Surrogate-model predictions

* monoclinic HfO2, nearest-neighbor pair of interstitial nickel and substitutional tungsten on the hafnium sublattice: ML-HSE06 (remark: shallow levels aren't counted) thermodynamic +2/+1 level above the valence band 2.97 eV
* θ-aluminum oxide [C2/m, monoclinic], N at an interstitial site adjacent to vanadium at an interstitial site: surrogate hybrid DFT (HSE06) (remark: shallow levels aren't counted) transition level above valence band (+3/+2) 0.64 eV